All results below come from a machine-learned surrogate that estimates what the named method would give; none is a calculation or measurement. Some random noise has been added.

Modelling the Os(0001)/rutile-type TiO2(100) boundary decorated with S at a dose of 1.2e15 cm^-2 (remark: this method failed a lab check: a work of adhesion's change between two substrates) with surrogate r2SCAN+rVV10, one finds that the relaxed interfacial work of separation is about 0.43 J/m².
If you need the relaxed separation energy per unit area for the Cr(110)-on-CaF2(111) (fluorite structure) interface carrying N at a coverage of 0.75 ML (remark: this method failed a lab check: a work of adhesion's change between two substrates), surrogate r2SCAN+rVV10 gives 0.3 J/m².
At the surrogate r2SCAN level, the impurity-modified work of separation for the Na(110)/ZrO2(111) (baddeleyite structure) interface with 10.1 atoms of Al per square nanometre (remark: not checked against measurements) is 0.7 J/m2.
Based on surrogate r2SCAN+rVV10, the relaxed film-substrate work of separation for the Pt3Sn(111)/Pd-ended PdCoO2(0001) (delafossite structure) interface after the addition of 3.4 atoms of H per square nanometre (remark: this method has passed no lab check, and failed one on pairs that react) is estimated at about 3.75 J/m².
Our surrogate r2SCAN estimate of the work of separation for an overlayer of W(110) on HfN(110) (rock salt structure) with C at 0.58 monolayer coverage at the buried interface (remark: not checked against measurements) is 4.0 J/m².
Based on surrogate r2SCAN+rVV10, the relaxed separation work (lower of the values for leaving the impurity on the film or on the substrate) for Rh(111)/LaScO3(001) (orthorhombic perovskite structure) with 9.7 atoms/nm² of S between film and substrate (remark: this method failed a lab check: a work of adhesion's change between two substrates) is estimated at about 0.5 J/m².
If you need the relaxed work of separation (cost per unit area of detaching the film, with the impurity on the more favourable face) for C54-type TiSi2(010) covered first with B at 0.88 monolayer coverage and then with Ta(110) (remark: not checked against measurements), surrogate r2SCAN gives 4.26 J/m².
